Estimated by a model fitted to DFT

Task: estimate the ML-predicted r2SCAN+rVV10 result for rhombohedral Bi₂Se₃(0001) with a cubic CdS(111)A overlayer.
Answer: work of separation 0.3 J m⁻²

Task: estimate the ML-predicted r2SCAN+rVV10 result for hexagonal Sr(101̄1) with a bcc Cr(100) overlayer.
Answer: work of separation 1.4 J m⁻²

Q: What does ML-predicted r2SCAN+rVV10 give for tetragonal FeF₂(001) with a cubic V₃Ge(100) overlayer (remark: this method failed a lab check: work of separation)?
A: The work of separation is 2.4 J m⁻².

Q: What does ML-predicted r2SCAN+rVV10 give for C2/m HgCdO2(11-1) on Pna21 BeSiN2(010)?
A: The work of separation is 2.1 J m⁻².

Q: What does ML-predicted r2SCAN+rVV10 give for chalcopyrite CuInTe₂(001) with a tetragonal Ta₄N₅(100) overlayer (remark: this method failed a lab check: work of separation)?
A: The work of separation is 1.7 J m⁻².

Task: estimate the ML-predicted r2SCAN+rVV10 result for cubic Nb₃Pt(100) with a tetragonal NbP(001) overlayer.
Answer: work of separation 4.8 J m⁻²

Q: What does ML-predicted r2SCAN+rVV10 give for hexagonal Ho(101̄0) with a CrB-type NiB(010) overlayer?
A: The work of separation is 3.4 J m⁻².

Task: estimate the ML-predicted r2SCAN+rVV10 result for cubic Fe₄N(110) with a fcc Pt(110) overlayer.
Answer: work of separation 6.5 J m⁻²

Task: estimate the ML-predicted r2SCAN+rVV10 result for I4mm BaSrTi2O6(110) [perovskite (100)] on Fm-3m MgS(100).
Answer: work of separation 0.9 J m⁻²

Q: What does ML-predicted r2SCAN+rVV10 give for Heusler Co₂MnGe(111) with a bcc Nb(111) overlayer?
A: The work of separation is 4.7 J m⁻².

Task: estimate the ML-predicted r2SCAN+rVV10 result for orthorhombic PtGeSe(010) with a L-Mg₂NF(001) overlayer.
Answer: work of separation 0.7 J m⁻²

Task: estimate the ML-predicted r2SCAN+rVV10 result for trigonal TiTe₂(0001) with a cubic LaPt₂(111) overlayer.
Answer: work of separation 1.5 J m⁻²

Task: estimate the ML-predicted r2SCAN+rVV10 result for hexagonal AlN(0001)B with a cubic HfW₂(111) overlayer (remark: this method failed a lab check: work of separation).
Answer: work of separation 3.9 J m⁻²

Q: What does ML-predicted r2SCAN+rVV10 give for I4/mmm Mn3Ga(001) on I-4 Cu2ZnSnS4(100) (remark: this method failed a lab check: work of separation)?
A: The work of separation is 2.3 J m⁻².

Task: estimate the ML-predicted r2SCAN+rVV10 result for anti-ThCr2Si2-type Gd₂BiO₂(101) with a hexagonal Hf(101̄1) overlayer.
Answer: work of separation 2.8 J m⁻²

Q: What does ML-predicted r2SCAN+rVV10 give for orthorhombic NiGe(011) with a hexagonal Cr₂AlC(0001) overlayer?
A: The work of separation is 3.6 J m⁻².

Task: estimate the ML-predicted r2SCAN+rVV10 result for monoclinic Ag₂SiS₃(101̄) with a cubic Li₂S(111) overlayer.
Answer: work of separation 0.4 J m⁻²

Q: What does ML-predicted r2SCAN+rVV10 give for Fm-3m Au(110) on Pnma GeSe(100) (remark: this method failed a lab check: work of separation)?
A: The work of separation is 1.1 J m⁻².

Q: What does ML-predicted r2SCAN+rVV10 give for tetragonal SrO₂(001) with an orthorhombic AlInN₂(100) [wurtzite (11-20)] overlayer?
A: The work of separation is 1 J m⁻².

Task: estimate the ML-predicted r2SCAN+rVV10 result for antifluorite Na₂O(111) with a tetragonal NbAs(001) overlayer (remark: this method failed a lab check: work of separation).
Answer: work of separation 1.6 J m⁻²

Task: estimate the ML-predicted r2SCAN+rVV10 result for tetragonal CuAl₂(101) with a body-centered tetragonal In(110) overlayer.
Answer: work of separation 1.5 J m⁻²

Task: estimate the ML-predicted r2SCAN+rVV10 result for Pm-3m SrZrO3(100) on Pbca HfO2(010).
Answer: work of separation 1.9 J m⁻²

Q: What does ML-predicted r2SCAN+rVV10 give for foordite SnNb₂O₆(100) with a hexagonal LaZn₅(0001) overlayer (remark: this method failed a lab check: work of separation)?
A: The work of separation is 1.3 J m⁻².

Task: estimate the ML-predicted r2SCAN+rVV10 result for tetragonal CuAlS₂(101) with a tetragonal ZnF₂(100) overlayer.
Answer: work of separation 1.3 J m⁻²

Task: estimate the ML-predicted r2SCAN+rVV10 result for α-Ti₃AlC₂(0001) with an orthorhombic IrSi(010) overlayer.
Answer: work of separation 5.2 J m⁻²

Q: What does ML-predicted r2SCAN+rVV10 give for orthorhombic Cr₃C₂(001) with a tetragonal TaP(103) overlayer?
A: The work of separation is 3.7 J m⁻².

Task: estimate the ML-predicted r2SCAN+rVV10 result for orthorhombic LaInO₃(100) with a D03 Fe₃Al(100) overlayer (remark: this method failed a lab check: work of separation).
Answer: work of separation 2.4 J m⁻²

Task: estimate the ML-predicted r2SCAN+rVV10 result for hexagonal La₁₀Si₈O₃(101̄0) with a CsCl-type ThTe(111) overlayer.
Answer: work of separation 1.9 J m⁻²

Q: What does ML-predicted r2SCAN+rVV10 give for Fd-3m NdPt2(110) on P42/nmc Nb4O5(100)?
A: The work of separation is 3.4 J m⁻².

Q: What does ML-predicted r2SCAN+rVV10 give for cubic LaAlO₃(100) with a tetragonal Cr₅B₃(001) overlayer (remark: this method failed a lab check: work of separation)?
A: The work of separation is 2.7 J m⁻².

Task: estimate the ML-predicted r2SCAN+rVV10 result for P212121 BeO2H2(001) on I-4 BPO4(100).
Answer: work of separation 0.6 J m⁻²

Task: estimate the ML-predicted r2SCAN+rVV10 result for wurtzite CuI(101̄0) with a cubic YPt₃(100) overlayer (remark: this method failed a lab check: work of separation).
Answer: work of separation 1.8 J m⁻²